ML estimates for known or invented materials (not calculations):

ordered Hg$_{0.4}$Cd$_{0.6}$Se (space group I-4m2), As$_{Se}$; an ML model of the study of a defect (r²SCAN+rVV10, against HSE06's band edges, with one trapped carrier's self-interaction removed) (remark: further charges may be stable); ΔE$_{f}$ of the defect at midgap under optimal growth conditions for its formation: 1.1 eV
ZnTe$_{6}$O$_{13}$ (space group R-3), Va$_{O}$; an ML model of the study of a defect (r²SCAN, against HSE06's band edges) (remark: further charges may be stable); ΔE$_{f}$ of the defect at midgap under optimal growth conditions for its formation: 1.3 eV
CdSnF6 (space group R-3), Sn on Cd's site, in the growth that favours it most; ML-r²SCAN with HSE06 band edges (remark: further charges may be stable); formation energy with the Fermi level at midgap: -1.7 eV
Zr2ON2 (space group C2/m), Si on Zr's site; an ML model of the study of a defect (r²SCAN, against HSE06's band edges) (remark: further charges may be stable); ΔE$_{f}$ of the defect at midgap under optimal growth conditions for its formation: 2.5 eV
HgCd$_{2}$S$_{3}$ (space group Cc), P$_{S}$; an ML model of the study of a defect (r²SCAN+rVV10, against HSE06's band edges) (remark: further charges may be stable); ΔE$_{f}$ of the defect at midgap under optimal growth conditions for its formation: 1.6 eV
B2Ge2O7 (space group C2/c), Ga on Ge's site, in the growth that favours it most; ML-r²SCAN with HSE06 band edges (remark: further charges may be stable); formation energy with the Fermi level at midgap: 0.7 eV
BaPbO$_{3}$ (barium metaplumbate) (space group C222$_{1}$), Va$_{O}$, in the growth limit that most favours this defect; ML-r²SCAN with HSE06 band edges (remark: further charges may be stable); formation energy with the Fermi level at midgap: -0.5 eV
HgZn$_{2}$S$_{3}$ (space group Fdd2), Li$_{Zn}$, in the growth limit that most favours this defect; ML-r²SCAN with HSE06 band edges (remark: further charges may be stable); formation energy with the Fermi level at midgap: 0.1 eV
orthorhombic perovskite strontium hafnate (space group Pnma), O$_{i}$, in the growth limit that most favours this defect; ML-r²SCAN with HSE06 band edges (remark: further charges may be stable); formation energy with the Fermi level at midgap: 1.7 eV
Bi2Te3 (space group C2/m), Sb on Te's site, in the growth that favours it most; ML-r²SCAN+rVV10 with HSE06 band edges (remark: further charges may be stable); formation energy with the Fermi level at midgap: 0.7 eV
LiBa3SiTe4I3 (space group P63), N on Te's site; an ML model of the study of a defect (r²SCAN, against HSE06's band edges) (remark: further charges may be stable); ΔE$_{f}$ of the defect at midgap under optimal growth conditions for its formation: 3.3 eV
Cd$_{2}$Al$_{2}$TeSe$_{3}$ (space group C2), Mg$_{Al}$; an ML model of the study of a defect (r²SCAN+rVV10, against HSE06's band edges) (remark: further charges may be stable); ΔE$_{f}$ of the defect at midgap under optimal growth conditions for its formation: 0.8 eV